According to ML-r2SCAN with hybrid band edges, amorphous Si0.7Al0.3O1.13N0.48 on GaN (remark: a learned potential made the glass; this method failed a lab check) has a conduction band offset (Si<sub>0.7</sub>Al<sub>0.3</sub>O<sub>1.13</sub>N<sub>0.48</sub> minus GaN) of 3.22 eV.